Machine-learning estimates for possibly hypothetical materials (not simulated directly).

YIr$_2$ contact to CdTe(001)
functional: ML-DFT-r2SCAN
interfacial energy: 0.46 J m-2

a-Zr–Ge–Nb–Ti–O (16.7 at.% Zr, 10.2 at.% Ge, 3 at.% Nb, 3 at.% Ti and 67.2 at.% O)
functional: ML-r2SCAN+rVV10
remark: a learned potential made the glass
tensile modulus: 105 GPa

rhombohedral LaNiCuU (space group #160)
functional: ML-DFT-r2SCAN
plasma frequency: 2.57 eV

Y2O3 (space group Pnma), N on O's site
functional: ML-r2SCAN with HSE06 band edges
remark: further charges may be stable
(0/+) donor level above the valence band: 1.80 eV

ZnBr2·3H2O (space group P-1)
functional: ML-r2SCAN+rVV10
m$_h$*: 3.6 m₀

monoclinic Mg$_2$Au$_2$Ga$_3$ (space group #12)
functional: ML-DFT-r2SCAN
G: 27.1 GPa

CoFe3(VO4)4 (space group Pm)
functional: ML-r2SCAN+U
bulk modulus B$_0$: 83 GPa

rhombohedral ordered Cs$_{0.5}$K$_{0.5}$MgCl$_3$ (space group #146)
functional: ML-r2SCAN+rVV10
E$_f$: -2.26 eV/atom

orthorhombic AcGaO$_3$ (space group #33)
functional: ML-r2SCANh
high-frequency relative permittivity: 3.85

monoclinic Tl$_2$CaSc$_4$Si$_8$O$_{24}$ (space group #12)
functional: ML-DFT-PBEsol
bulk modulus B$_0$: 70 GPa

stannite CuZn$_2$InSe$_4$, tin substitutional on indium
functional: ML-r2SCAN with HSE06 band edges
remark: further charges may be stable
(0/+) donor level above the valence band: 1.29 eV

tetragonal CuMg$_2$InS$_4$ (space group #121)
functional: ML-DFT-HSE06
high-frequency relative permittivity: 4.89

TiAl(101)/Mo$_2$C(110) (ζ-Fe2N type)
functional: ML-r2SCAN+rVV10
remark: this method failed a lab check
separation work: 4.21 J m-2

TlAsS2 (space group P21/c)
functional: ML-DFT-r2SCAN
E$_f$: -0.32 eV/atom

monoclinic Cu$_3$TaO$_4$ (space group #15), (011) face, from the bulk band edges
functional: ML-r2SCAN+U
ionization energy: 5.35 eV

a-NbGeAsSe (atomic ratio Nb:Ge:As:Se = 32:45:17:6)
functional: ML-r2SCAN+rVV10
remark: a learned potential made the glass
density (d): 6.54 g/cm3

orthorhombic IrSiGeP (space group #62)
functional: ML-DFT-r2SCAN
estimated electronic band gap: 0.31 eV

amorphous Fe95Te5 oxide
functional: ML-r2SCAN with HSE06's shift
remark: a learned potential made the glass; this method failed a lab check
estimated Tauc gap: 3.74 eV

NaBa2Ge2 (space group P4/mbm)
functional: ML-DFT-r2SCAN
bulk modulus B$_0$: 26.3 GPa

BaGa3Bi2 (space group C2/m)
functional: ML-DFT-HSE06
estimated electronic band gap: 0.00 eV

cubic Pu$_3$O$_4$ (space group #220)
functional: ML-DFT-HSE06
estimated electronic band gap: 0.00 eV

monoclinic Ti$_5$S$_2$ (space group #15)
functional: ML-DFT-r2SCAN
bulk modulus B$_0$: 140 GPa

tetragonal CoCdGe (space group #129), (103) face
functional: ML-DFT-r2SCAN
surface formation energy: 0.92 J m-2

rhombohedral KZn2InCl6 (space group #146)
functional: ML-DFT-HSE06
estimated electronic band gap: 4.34 eV

monoclinic terbium tantalate (space group #14), Ti_Ta defect
functional: an ML model of the study of a defect (r2SCAN, against HSE06's band edges)
remark: further charges may be stable
ΔH$_f$ of the defect at E$_F$ = E$_{VBM}$ + E$_g$/2 in its most favorable growth limit: 0.26 eV

K contact to 3C-SiC(100)
functional: ML-DFT-r2SCAN
interfacial energy: 1.87 J m-2

junction between Al$_{0.125}$Ga$_{0.875}$As$_{0.1875}$Sb$_{0.8125}$ and In$_{0.0625}$Al$_{0.25}$Ga$_{0.6875}$As$_{0.4375}$Sb$_{0.5625}$ on GaSb(001)
functional: ML-HSE06+SOC
remark: this method failed a lab check
valence band discontinuity ΔE$_v$ (positive if higher in Al$_{0.125}$Ga$_{0.875}$As$_{0.1875}$Sb$_{0.8125}$): 0.13 eV

junction between LaAlO$_3$ and PbTiO$_3$ on KNbO$_3$(001)
functional: an ML model of a dielectric-dependent hybrid+SOC
remark: this method failed a lab check
valence band discontinuity ΔE$_v$ (positive if higher in LaAlO$_3$): -1.04 eV

amorphous Si69Al23N8 oxide
functional: ML-r2SCAN with HSE06's shift
remark: a learned potential made the glass; this method failed a lab check
estimated Tauc gap: 6.57 eV

monoclinic Bi$_3$In$_5$S$_{12}$ (space group #12), tin substitutional on indium
functional: ML-r2SCAN with HSE06 band edges
remark: further charges may be stable
(0/+) donor level above the valence band: 1.79 eV

a-GaTeS (atomic ratio Ga:Te:S = 13:67:20)
functional: ML-r2SCAN+rVV10
remark: a learned potential made the glass
tensile modulus: 21.8 GPa

AgBO2 (space group P21/m), O vacancy, in the growth that favours it most
functional: ML-r2SCAN with HSE06 band edges
remark: further charges may be stable
formation energy with the Fermi level at midgap: 3.53 eV